Surrogate-model predictions for materials that may not exist (not first-principles results).

Q: What does ML-DFT (r2SCAN) give for IrSiSb (P21/c)?
A: The imaginary part of the dielectric constant due to interband transitions at 5 eV is 14.4.

Task: estimate the ML-DFT (r2SCAN) result for CsPt$_2$F$_5$ (Imma).
Answer: vibrational contribution to the free energy at 1000 K -365 meV per atom